Q: What does ML-HSE06 + SOC give for In0.1875Ga0.8125P0.5Sb0.5/GaAs on GaAs(110) (remark: this method failed a lab check)?
A: The valence band offset of In0.1875Ga0.8125P0.5Sb0.5 with respect to GaAs is 0.51 eV.

Q: What does ML-HSE06 + SOC give for Cd0.5Mg0.5S0.9375Te0.0625/MgS0.625Te0.375 on CdS0.125Se0.875(001) (remark: this method failed a lab check)?
A: The valence band offset of Cd0.5Mg0.5S0.9375Te0.0625 with respect to MgS0.625Te0.375 is -0.42 eV.

Task: estimate the ML-HSE06 + SOC result for InxGa1−xAs (x = 0.375)/Si1−xGex (x = 0.375), (001) orientation, at the in-plane lattice constant of Si (remark: this method failed a lab check).
Answer: valence band offset of In0.375Ga0.625As with respect to Si0.625Ge0.375 0.26 eV

Q: What does ML-HSE06 + SOC give for In0.6875Al0.3125P/In0.625Al0.375As0.8125Sb0.1875 on GaAs0.875Sb0.125(001) (remark: this method failed a lab check)?
A: The valence band offset of In0.6875Al0.3125P with respect to In0.625Al0.375As0.8125Sb0.1875 is -0.88 eV.

Task: estimate the ML-HSE06 + SOC result for AlAs1−xPx (x = 0.25)/Ge, (001) orientation, at the in-plane lattice constant of Al0.4375Ga0.5625As (remark: this method failed a lab check).
Answer: valence band offset of AlAs0.75P0.25 with respect to Ge -1.31 eV

Q: What does ML-HSE06 + SOC give for In0.5625Ga0.4375As0.0625P0.9375/InxAl1−xAs (x = 0.625), (001) orientation, at the in-plane lattice constant of GaAs (remark: this method failed a lab check)?
A: The valence band offset of In0.5625Ga0.4375As0.0625P0.9375 with respect to In0.625Al0.375As is -0.43 eV.

Task: estimate the ML-HSE06 + SOC result for InxGa1−xAs (x = 0.5625)/InxAl1−xAs (x = 0.9375), (001) orientation, at the in-plane lattice constant of In0.6875Ga0.3125P (remark: this method failed a lab check).
Answer: valence band offset of In0.5625Ga0.4375As with respect to In0.9375Al0.0625As -0.09 eV

Task: estimate the ML-HSE06 + SOC result for Zn0.25Mg0.75S0.4375Te0.5625/ZnTe, (110) orientation, at the in-plane lattice constant of CdSe0.75Te0.25 (remark: this method failed a lab check).
Answer: valence band offset of Zn0.25Mg0.75S0.4375Te0.5625 with respect to ZnTe -0.79 eV

Q: What does ML-HSE06 + SOC give for GaSb/In0.25Al0.75As0.5625Sb0.4375 on GaP(001) (remark: this method failed a lab check)?
A: The valence band offset of GaSb with respect to In0.25Al0.75As0.5625Sb0.4375 is 0.83 eV.

Q: What does ML-HSE06 + SOC give for GaAs1−xSbx (x = 0.8125)/InP, (001) orientation, at the in-plane lattice constant of GaAs (remark: this method failed a lab check)?
A: The valence band offset of GaAs0.1875Sb0.8125 with respect to InP is 1.24 eV.

Task: estimate the ML-HSE06 + SOC result for In0.5625Ga0.4375As/AlSb on GaSb(001) (remark: this method failed a lab check).
Answer: valence band offset of In0.5625Ga0.4375As with respect to AlSb -0.03 eV

Task: estimate the ML-HSE06 + SOC result for Si0.625Ge0.375/Sn0.71875Ge0.28125 on Si0.21875Ge0.78125(110) (remark: this method failed a lab check).
Answer: valence band offset of Si0.625Ge0.375 with respect to Sn0.71875Ge0.28125 -1.04 eV

Task: estimate the ML-HSE06 + SOC result for MgS/AlAs1−xPx (x = 0.75), (001) orientation, at the in-plane lattice constant of GaAs (remark: this method failed a lab check).
Answer: valence band offset of MgS with respect to AlAs0.25P0.75 -1.94 eV

Q: What does ML-HSE06 + SOC give for AlAs/GaAs1−xPx (x = 0.375), (110) orientation, at the in-plane lattice constant of Ge (remark: this method failed a lab check)?
A: The valence band offset of AlAs with respect to GaAs0.625P0.375 is -0.47 eV.

Q: What does ML-HSE06 + SOC give for AlxGa1−xN (x = 0.5625)/Mg0.375Cd0.25Zn0.375O, (10−10) orientation, at the in-plane lattice constant of ZnO (remark: this method failed a lab check)?
A: The valence band offset of Al0.5625Ga0.4375N with respect to Mg0.375Cd0.25Zn0.375O is 0.01 eV.

Task: estimate the ML-HSE06 + SOC result for In0.25Ga0.75N/Al0.875Ga0.125N on ZnO(0001) (remark: this method failed a lab check).
Answer: valence band offset of In0.25Ga0.75N with respect to Al0.875Ga0.125N 0.60 eV

Task: estimate the ML-HSE06 + SOC result for AlAs/InxAl1−xAs (x = 0.25), (110) orientation, at the in-plane lattice constant of In0.875Al0.125As (remark: this method failed a lab check).
Answer: valence band offset of AlAs with respect to In0.25Al0.75As -0.07 eV

Task: estimate the ML-HSE06 + SOC result for GaAs1−xPx (x = 0.4375)/AlAs1−xSbx (x = 0.625), (001) orientation, at the in-plane lattice constant of GaAs (remark: this method failed a lab check).
Answer: valence band offset of GaAs0.5625P0.4375 with respect to AlAs0.375Sb0.625 -0.51 eV

Q: What does ML-HSE06 + SOC give for GaAs/Zn0.375Cd0.5Mg0.125Se, (001) orientation, at the in-plane lattice constant of InP (remark: this method failed a lab check)?
A: The valence band offset of GaAs with respect to Zn0.375Cd0.5Mg0.125Se is 1.07 eV.

Task: estimate the ML-HSE06 + SOC result for AlP1−xSbx (x = 0.75)/In0.1875Al0.8125As0.25Sb0.75, (001) orientation, at the in-plane lattice constant of InAs (remark: this method failed a lab check).
Answer: valence band offset of AlP0.25Sb0.75 with respect to In0.1875Al0.8125As0.25Sb0.75 -0.08 eV

Q: What does ML-HSE06 + SOC give for Al0.5Ga0.5As0.5P0.5/InP, (110) orientation, at the in-plane lattice constant of Ge (remark: this method failed a lab check)?
A: The valence band offset of Al0.5Ga0.5As0.5P0.5 with respect to InP is -0.21 eV.

Q: What does ML-HSE06 + SOC give for InxAl1−xSb (x = 0.625)/InxGa1−xAs (x = 0.4375), (001) orientation, at the in-plane lattice constant of InP (remark: this method failed a lab check)?
A: The valence band offset of In0.625Al0.375Sb with respect to In0.4375Ga0.5625As is 0.87 eV.

Q: What does ML-HSE06 + SOC give for ZnO/In0.125Al0.3125Ga0.5625N, (0001) orientation, at the in-plane lattice constant of ZnO (remark: this method failed a lab check)?
A: The valence band offset of ZnO with respect to In0.125Al0.3125Ga0.5625N is 0.13 eV.

Task: estimate the ML-HSE06 + SOC result for In0.1875Al0.6875Ga0.125N/In0.0625Al0.25Ga0.6875N, (0001) orientation, at the in-plane lattice constant of GaN (remark: this method failed a lab check).
Answer: valence band offset of In0.1875Al0.6875Ga0.125N with respect to In0.0625Al0.25Ga0.6875N -0.16 eV

Q: What does ML-HSE06 + SOC give for GaSb/InxAl1−xAs (x = 0.8125), (110) orientation, at the in-plane lattice constant of AlAs0.125Sb0.875 (remark: this method failed a lab check)?
A: The valence band offset of GaSb with respect to In0.8125Al0.1875As is 0.67 eV.

Q: What does ML-HSE06 + SOC give for Ge1−xSix (x = 0.0625)/Al0.125Ga0.875As0.5625Sb0.4375, (001) orientation, at the in-plane lattice constant of GaAs (remark: this method failed a lab check)?
A: The valence band offset of Ge0.9375Si0.0625 with respect to Al0.125Ga0.875As0.5625Sb0.4375 is 0.03 eV.

Task: estimate the ML-HSE06 + SOC result for InAs1−xPx (x = 0.6875)/Ge, (110) orientation, at the in-plane lattice constant of InP (remark: this method failed a lab check).
Answer: valence band offset of InAs0.3125P0.6875 with respect to Ge -0.81 eV

Task: estimate the ML-HSE06 + SOC result for GaAs1−xPx (x = 0.125)/In0.9375Al0.0625As0.6875P0.3125, (001) orientation, at the in-plane lattice constant of GaAs0.5625Sb0.4375 (remark: this method failed a lab check).
Answer: valence band offset of GaAs0.875P0.125 with respect to In0.9375Al0.0625As0.6875P0.3125 0.15 eV

Q: What does ML-HSE06 + SOC give for ZnxCd1−xSe (x = 0.5)/InxAl1−xP (x = 0.8125), (001) orientation, at the in-plane lattice constant of InP (remark: this method failed a lab check)?
A: The valence band offset of Zn0.5Cd0.5Se with respect to In0.8125Al0.1875P is -0.33 eV.

Task: estimate the ML-HSE06 + SOC result for ZnSe/GaP0.875Sb0.125 on Si0.5Ge0.5(001) (remark: this method failed a lab check).
Answer: valence band offset of ZnSe with respect to GaP0.875Sb0.125 -0.71 eV

Task: estimate the ML-HSE06 + SOC result for InP1−xSbx (x = 0.375)/AlxGa1−xAs (x = 0.25), (001) orientation, at the in-plane lattice constant of GaAs (remark: this method failed a lab check).
Answer: valence band offset of InP0.625Sb0.375 with respect to Al0.25Ga0.75As 0.82 eV

Q: What does ML-HSE06 + SOC give for InP/Si0.34375Ge0.625Sn0.03125 on Hg0.25Mg0.75S(110) (remark: this method failed a lab check)?
A: The valence band offset of InP with respect to Si0.34375Ge0.625Sn0.03125 is -0.70 eV.